Surrogate-model predictions

ML-r2SCAN+rVV10 predicts that W(110) on N-ended Ti3AlN(001) (antiperovskite structure) (remark: this method has passed no lab check, and failed one on pairs that react) has an interfacial work of separation of 4.05 J m-2.

ML-r2SCAN+rVV10 predicts that a Co2FeAl(110) (Fm-3m)/InTe(100) (Fm-3m) stack has an interfacial work of separation of 1.56 J m-2.

ML-r2SCAN+rVV10 gives a LaZn(100) (Pm-3m)/TiSe(10-10) (P63/mmc) stack an interfacial work of separation of 1.63 J m-2.

ML-r2SCAN+rVV10 predicts that a V(111) (Im-3m)/Zn2PN3(100) (Cmc21) stack (remark: this method failed a lab check: work of separation) has an interfacial work of separation of 3.41 J m-2.

ML-r2SCAN+rVV10 predicts that a SrSnO3(001) (Pnma)/CaZrO3(100) (Pnma) stack has an interfacial work of separation of 3.1 J m-2.

ML-r2SCAN+rVV10 predicts that a Nb(110) (Im-3m)/Ga2AsP(112) (P-4m2) [zincblende (110)] stack (remark: this method failed a lab check: work of separation) has an interfacial work of separation of 2.64 J m-2.

ML-r2SCAN+rVV10 predicts that a Ru(0001) (P63/mmc)/PbF2(110) (Fm-3m) stack (remark: this method failed a lab check: work of separation) has an interfacial work of separation of 0.79 J m-2.

ML-r2SCAN+rVV10 gives I4/mcm TiSb2(112) on Pm-3m ScPt3(111) an interfacial work of separation of 2.86 J m-2.

ML-r2SCAN+rVV10 predicts that Pm-3n W(110) on C2/m TaAs2(20-1) has an interfacial work of separation of 3.6 J m-2.

ML-r2SCAN+rVV10 gives a HfMo2(111) (Fd-3m)/Nb6C5(11-1) (C2/m) stack an interfacial work of separation of 4.32 J m-2.

ML-r2SCAN+rVV10 predicts that a CdTe(100) (F-43m)/TbNiSb(100) (F-43m) stack has an interfacial work of separation of 1.36 J m-2.

ML-r2SCAN+rVV10 gives a Li(100) (Im-3m)/Zr2Si(101) (I4/mcm) stack an interfacial work of separation of 1.76 J m-2.

ML-r2SCAN+rVV10 gives a PtCoO2(01-12) (R-3m)/YAg(110) (Pm-3m) stack an interfacial work of separation of 3.33 J m-2.

ML-r2SCAN+rVV10 predicts that a NbP(001) (I41md)/WO3(001) (P4/nmm) stack (remark: this method failed a lab check: work of separation) has an interfacial work of separation of 1.9 J m-2.

ML-r2SCAN+rVV10 gives the Nb2C(01−11)/Rh(111) interface (remark: this method has passed no lab check, and failed one on pairs that react) an interfacial work of separation of 4.81 J m-2.

ML-r2SCAN+rVV10 gives a NbSe3(001) (P21/m)/Co2Si(001) (Pnma) stack an interfacial work of separation of 1.9 J m-2.